According to ML-HSE06 hybrid DFT, monoclinic Ba6Er2In4O15 [P2/c, No. 13] (remark: 4f levels left out) has an estimated E_gap of 3.35 eV.
At the ML-DD-RSH-CAM with spin-orbit coupling level, monoclinic CaIn3GaGeN5 [C2/m, No. 12] shows an estimated E_gap of 1.18 eV.
At the ML-HSE06 hybrid DFT level, triclinic HfCr6P4 [P1, No. 1] shows an estimated E_gap of 0.00 eV.
According to ML-HSE06 hybrid DFT, La15LuCu16O48 [R3] has an estimated E_gap of 1.58 eV.
According to ML-HSE06 hybrid DFT, trigonal CaFe2Sb2 [P-3m1, No. 164] has an estimated E_gap of 0.13 eV.
At the ML-HSE06 hybrid DFT level, triclinic MnCrSbO6 [P-1, No. 2] shows an estimated E_gap of 2.17 eV.
At the ML-GW (G0W0@r2SCAN) level, monoclinic Cs2SiB4O9 [C2, No. 5] shows an estimated E_gap of 8.20 eV.
According to ML-HSE06 hybrid DFT, orthorhombic TlCuPdF5 [Imma, No. 74] has an estimated E_gap of 2.15 eV.
According to ML-HSE06 hybrid DFT, tetragonal SrCuMg30O32 [P4/mmm, No. 123] has an estimated E_gap of 3.52 eV.
At the ML-HSE06 hybrid DFT level, CdH6C4O5 [P1] shows an estimated E_gap of 5.74 eV.
According to ML-HSE06+D3, K3In2SbTe3 [C2] has an estimated E_gap of 1.72 eV.
According to ML-DD-r2SCANH with spin-orbit coupling, monoclinic In4Hf3O12 [P21/c, No. 14] has an estimated E_gap of 4.55 eV.